# A fitted model's guesses for real and hypothetical materials (not first-principles results)

Compound, Symmetry, Functional, Remark, Result
Na5Os3O12, P31m, ML-r²SCAN, -, predicted band gap Eg 0.00 eV
BaSrCuF6, Imma, ML-r2SCAN+U, -, E_f -3.40 eV/atom
4H-SiC with an a-Al₀.₅Si₀.₅O₁.₂₇N₀.₃₂ overlayer, -, ML-r2SCAN with hybrid band edges, a learned potential made the glass; this method failed a lab check, barrier height for electrons going from 4H-SiC to Al₀.₅Si₀.₅O₁.₂₇N₀.₃₂ 1.65 eV
AsCrIn₁₀RhTe₁₅, "Pm, #6", ML-r²SCAN, -, E_f -0.40 eV/atom
Al₅GaTi₆(111), "P2/m, #10", ML-RPBE, -, RPBE adsorption energy of OOH 2.04 eV
Fm-3m MgO(100) on Fm-3m MgSe(100), -, ML-r2SCAN+rVV10, this method failed a lab check, W_sep 0.44 J m⁻²
Zn₀.₈₇₅Cd₀.₁₂₅Se/GaAs (substrate: Zn₀.₈₁₂₅Cd₀.₁₈₇₅Se(001)), -, ML-HSE06 with spin–orbit coupling, this method failed a lab check, barrier height for electrons going from Zn₀.₈₇₅Cd₀.₁₂₅Se to GaAs -0.09 eV
LiPSnTh₂(110), "Cmcm, #63", ML-LDA, -, surface energy σ 1.24 J m⁻²